Machine-learning estimates, not calculations

{"formula": "Fm-3m Ir(100) on Fm-3m Mg2Sn(110)", "xc": "ML-estimated r2SCAN+rVV10", "remark": "this method failed a lab check: work of separation", "work of separation [J/m²]": 3.69}
{"formula": "tungsten mononitride (101̄2) on iridium(110)", "xc": "ML-estimated r2SCAN+rVV10", "work of separation [J/m²]": 5.67}
{"formula": "Fm-3m AcH2(110) on Pnnm PtGe2(110)", "xc": "ML-estimated r2SCAN+rVV10", "work of separation [J/m²]": 1.67}
{"formula": "molybdenum(110) on MgCu₂(111)", "xc": "ML-estimated r2SCAN+rVV10", "work of separation [J/m²]": 3.77}
{"formula": "I4/mcm W2B(001) on Pnma CoB(210)", "xc": "ML-estimated r2SCAN+rVV10", "work of separation [J/m²]": 5.66}
{"formula": "LaNi₂(100) on Nb₂B₃(010)", "xc": "ML-estimated r2SCAN+rVV10", "work of separation [J/m²]": 3.45}
{"formula": "VIr₃(110) on Ca₃PN(110)", "xc": "ML-estimated r2SCAN+rVV10", "remark": "this method failed a lab check: work of separation", "work of separation [J/m²]": 2.66}
{"formula": "iron diarsenide (101) on Cu₂ZnSiTe₄(001)", "xc": "ML-estimated r2SCAN+rVV10", "work of separation [J/m²]": 1.05}
{"formula": "I-42d CuInS2(110) on Fm-3m Li2Te(110)", "xc": "ML-estimated r2SCAN+rVV10", "work of separation [J/m²]": 0.49}
{"formula": "tantalum carbide (100) on potassium bismuthide (0001)", "xc": "ML-estimated r2SCAN+rVV10", "remark": "this method failed a lab check: work of separation", "work of separation [J/m²]": 0.54}
{"formula": "dicobalt silicide (001) on aluminum phosphate (101̄0)", "xc": "ML-estimated r2SCAN+rVV10", "remark": "this method failed a lab check: work of separation", "work of separation [J/m²]": 0.87}
{"formula": "P6/mmm La10Si8O3(10-10) on Pm-3m TbZn(100)", "xc": "ML-estimated r2SCAN+rVV10", "work of separation [J/m²]": 2.12}
{"formula": "LiZn(110) on PdCoO₂(011̄2)", "xc": "ML-estimated r2SCAN+rVV10", "work of separation [J/m²]": 2.71}
{"formula": "P42/mnm CrO2(101) on P42/mnm TiO2(101)", "xc": "ML-estimated r2SCAN+rVV10", "remark": "this method failed a lab check: work of separation", "work of separation [J/m²]": 2.85}
{"formula": "NbGa₃(101) on HfIr₃(100)", "xc": "ML-estimated r2SCAN+rVV10", "work of separation [J/m²]": 4.72}
{"formula": "potassium magnesium fluoride (100) on molybdenum diselenide (0001)", "xc": "ML-estimated r2SCAN+rVV10", "work of separation [J/m²]": 0.37}